Estimates, from a fitted model

# ML-estimated melting point [K]; ML-estimated thermal conductivity κ [W/(m K)]
Sr2CdSi2O7: 1800, 2.07
Ba1 Ca4 O5: 2600, 4.69
Mg2 O7 Ta2: 1900, 2.27
Al3 As1 S3: 1600, 3.02
Eu4 Si23: 1300, 8.3
Eu1 Mg1 Se4 Sn1: 1200, 0.99
P2 S1: 670, 8.1
Al1 Mn5: 1400, 9.0
Sm2Zn: 1100, 7.4
C6Br6: 570, 2.70
B1 Rh2: 1600, 20.0
trifluorophosphine (PF3): 180, 1.72
Cl14 Fe2 K2 Rb3 Sc1: 770, 1.07
Cr3Al5O12 [Ia-3d]: 2400, 8.6
K2 Ni1: 580, 23.1
H3 Zr4: 1400, 17.0